ML estimates for real and hypothetical materials (not calculations):

TaHfGdO6 in P2_1/c, native O interstitial (O_i), defect formation energy minimized over growth conditions
functional: ML-r2SCAN with HSE06 band edges
remark: further charges may be stable
formation energy with Fermi level in mid gap: 1.82 eV

TiY2O5 in Cc
functional: ML-HSE06
estimated band gap: 5.04 eV

rubidium niobate in R-3c
functional: ML-r2SCAN
bulk modulus: 108 GPa

HfNi2Ga on Si(111)
functional: ML-r2SCAN with HSE06 band edges
remark: this method failed a lab check
electron barrier: 0.43 eV